Q: What does ML-r2SCAN+rVV10 with HSE06 band edges give for the TaSe₂/monolayer GaS junction (remark: this method failed a lab check)?
A: The Schottky barrier to the conduction band is 1.9 eV.

Task: estimate the ML-r2SCAN result for Sc8SnGePd2O2 (space group P3m1).
Answer: bulk modulus B_0 105 GPa

Task: estimate the ML-r2SCAN result for La₂Au₄ZnGa₃ (space group P-4m2).
Answer: formation energy from the elements -0.7 eV per atom

Q: What does ML-r2SCAN+rVV10 give for a neutral Se vacancy in HgGa2Se4 (space group I-4) (Se-rich)?
A: The E_form is 2.2 eV.

Q: What does an ML model of a dielectric-dependent hybrid + spin-orbit coupling give for the interface of β-Al₀.₅In₀.₂₅Ga₁.₂₅O₃ with β-Al₀.₇₅Ga₁.₂₅O₃ grown on β-Al₁.₅In₀.₅O₃(001) (remark: this method failed a lab check)?
A: The valence band step from β-Al₀.₇₅Ga₁.₂₅O₃ to β-Al₀.₅In₀.₂₅Ga₁.₂₅O₃ is 0.1 eV.

Q: What does ML-r2SCAN with HSE06 band edges give for a Zr₃Cu₄Si₂ contact to 3C-SiC(110) (remark: this method failed a lab check)?
A: The Schottky barrier to the conduction band is 0.4 eV.

Q: What does ML-HSE06 give for RaYCuFeO5 (space group P4mm)?
A: The clamped-ion dielectric permittivity ε(∞) is 4.8.

Q: What does ML-r2SCAN+rVV10 give for amorphous Te51Al40Nb9 oxide (remark: a learned potential made the glass)?
A: The energy of formation ΔE_f is -2.0 eV per atom.

Task: estimate the ML-r2SCAN with HSE06 band edges result for Al replacing Ge in olivine-type Mg₂GeSe₄ (in the growth that favours it most) (remark: further charges may be stable).
Answer: energy of defect formation with the Fermi level at the gap centre 0.1 eV

Q: What does ML-r2SCAN give for the Pd₅Ga₃(111) surface (space group Cmmm)?
A: The surface formation energy is 1.4 J m-2.

Task: estimate the ML model of a dielectric-dependent hybrid + spin-orbit coupling result for La0.5Bi0.5Al0.25Sc0.75O3/La0.5Bi0.5ScO3 on NdScO3(001) (remark: this method failed a lab check).
Answer: valence band step from La₀.₅Bi₀.₅ScO₃ to La₀.₅Bi₀.₅Al₀.₂₅Sc₀.₇₅O₃ 0.0 eV

Q: What does ML-r2SCAN+rVV10 give for double-layer Sr₃Fe₂O₅Br₂ (remark: this method failed a lab check)?
A: The work of separation is 0.32 J m-2.

Task: estimate the ML-r2SCAN+rVV10 result for Pt₃Sn(111) on a tetragonal zirconia-type HfO₂(001) substrate (remark: this method failed a lab check).
Answer: work of separation 0.9 J m-2

Q: What does ML-r2SCAN give for the (110) surface of Pt2FeSn (space group Fm-3m)?
A: The C adsorption energy (r2SCAN) is 2.8 eV.

Q: What does ML-r2SCAN+rVV10 give for monolayer Sb2Te3 on Ag(100)?
A: The energy per unit area to separate the interface into unrelaxed slabs is 0.9 J m-2.

Task: estimate the ML-r2SCAN+rVV10 with HSE06 band edges result for monolayer MoS2 on Pd(111) (remark: this method failed a lab check).
Answer: Schottky barrier to the conduction band 0.9 eV

Task: estimate the ML-r2SCAN result for Sc6Co2Sb (space group Immm).
Answer: predicted band gap 0.0 eV

Task: estimate the ML-r2SCAN+rVV10 result for the (110) surface of Li3TaS4 (space group I-43m).
Answer: ionisation energy 5.9 eV

Task: estimate the ML-optB86b-vdW result for CuSbTe (space group C2/m).
Answer: formation energy from the elements 0.0 eV per atom

Q: What does ML-r2SCAN give for La₄ThN₅ (space group I4/m)?
A: The bare plasma frequency ω_pl is 3.6 eV.

Task: estimate the ML-r2SCAN result for the SrPr₂VS₅(102) surface (space group I4/mcm) (remark: 4f levels left out).
Answer: ionisation energy 3.9 eV

Q: What does ML-r2SCAN+rVV10 with HSE06 band edges give for I-4 Ni3P(110) on I-42d AgAlTe2(101) (remark: this method failed a lab check)?
A: The Schottky barrier to the conduction band is 1.2 eV.

Q: What does ML-r2SCAN+rVV10 give for RbSrBrCl₂ (space group P2₁/m)?
A: The hole effective mass is 6 mₑ.

Q: What does ML-HSE06 + spin-orbit coupling give for the interface of In₀.₆₈₇₅Ga₀.₃₁₂₅As₀.₅Sb₀.₅ with In₀.₀₆₂₅Al₀.₆₈₇₅Ga₀.₂₅As grown on InP(001) (remark: this method failed a lab check)?
A: The conduction band step from In₀.₆₈₇₅Ga₀.₃₁₂₅As₀.₅Sb₀.₅ to In₀.₀₆₂₅Al₀.₆₈₇₅Ga₀.₂₅As is 0.6 eV.

Task: estimate the ML-r2SCAN+U result for Ba₃Al₂Cu₃Mo₃O₁₉ (space group P-1).
Answer: CBM effective mass 12 mₑ

Task: estimate the ML-r2SCAN result for crystalline MoAlN₂/amorphous ZrO₂ (remark: a learned potential made the glass).
Answer: work per unit area to separate the interface without relaxation 2.8 J m-2

Q: What does ML-r2SCAN+rVV10 give for Ca(001) on Nb2C(01−12) (anti-CdI2 structure) (remark: this method failed a lab check)?
A: The work of separation is 1.9 J m-2.

Task: estimate the ML-r2SCAN+rVV10 with HSE06 band edges result for Im-3m Na(110) on P2/c YTaO4(11-1) (remark: this method failed a lab check).
Answer: Schottky barrier to the conduction band 0.5 eV

Q: What does ML-r2SCAN+rVV10 give for the Rb₂Th₂Se₅(100) surface (space group Cmce)?
A: The ionisation energy is 2.7 eV.

Q: What does ML-r2SCAN+rVV10 give for a-Y₀.₅₆Hf₀.₄₄O₁.₇₂ (remark: a learned potential made the glass)?
A: The energy of formation ΔE_f is -3.8 eV per atom.

Q: What does ML-r2SCAN give for P in dilute solid solution in Pd?
A: The enthalpy of solution from the pure element is -0.9 eV.

Q: What does ML-r2SCAN+rVV10 give for the (103) surface of KIr2Zn2 (space group I4/mmm)?
A: The surface formation energy is 0.9 J m-2.